{"compound": "SrC2O2Ta2", "space_group": "P-6", "system": "tantalum vacancy (V_Ta)", "method": "ML-r²SCAN with HSE06 band edges", "remark": "further charges may be stable", "transition level above valence band (+1/0) [eV]": 0.82}
{"compound": "Ga2AgAsSe2", "space_group": "I-4m2", "system": "substitutional calcium on the silver site (Ca_Ag)", "method": "ML-HSE", "remark": "further charges may be stable", "transition level above valence band (+1/0) [eV]": 0.89}
{"compound": "δ-SrSiO3", "system": "strontium vacancy (V_Sr)", "method": "ML-HSE", "remark": "further charges may be stable", "transition level above valence band (+1/0) [eV]": 0.46}
{"compound": "Zn2Si2AsP3", "space_group": "C2", "system": "substitutional aluminum on the silicon site (Al_Si)", "method": "ML-HSE", "remark": "further charges may be stable", "transition level above valence band (+1/0) [eV]": 0.01}
{"compound": "MgO", "system": "oxygen vacancy (V_O)", "method": "ML-r²SCAN with HSE06 band edges", "remark": "further charges may be stable", "transition level above valence band (+1/0) [eV]": 3.82}
{"compound": "Zr3InN5", "space_group": "Pmma", "system": "substitutional vanadium on the zirconium site", "method": "ML-r²SCAN with HSE06 band edges", "remark": "further charges may be stable", "transition level above valence band (+1/0) [eV]": 1.26}
{"compound": "SnZnP2", "space_group": "I-42d", "system": "substitutional vanadium on the zinc site", "method": "ML-r²SCAN with HSE06 band edges", "remark": "further charges may be stable", "transition level above valence band (+1/0) [eV]": 0.95}
{"compound": "Ga7AlSb8", "space_group": "F-43m", "system": "Mg on Ga's site", "method": "ML-DD-RSH-CAM", "remark": "further charges may be stable", "transition level above valence band (+1/0) [eV]": 0.01}
{"compound": "BiYO4", "space_group": "P2/c", "system": "hydrogen in an interstitial position (H_i)", "method": "ML-DD-RSH-CAM", "remark": "further charges may be stable", "transition level above valence band (+1/0) [eV]": 2.82}
{"compound": "ZnMgGe2Sb4", "space_group": "I-4", "system": "substitutional gallium on the germanium site (Ga_Ge)", "method": "ML-r²SCAN with HSE06 band edges", "remark": "further charges may be stable", "transition level above valence band (+1/0) [eV]": 0.01}
{"compound": "ScBiO4", "space_group": "Cmmm", "system": "hydrogen in an interstitial position (H_i)", "method": "ML-r²SCAN with HSE06 band edges", "remark": "further charges may be stable", "transition level above valence band (+1/0) [eV]": 1.72}
{"compound": "BiCuOS", "space_group": "P4/nmm", "system": "Cl on O's site", "method": "ML-HSE", "remark": "further charges may be stable", "transition level above valence band (+1/0) [eV]": 1.24}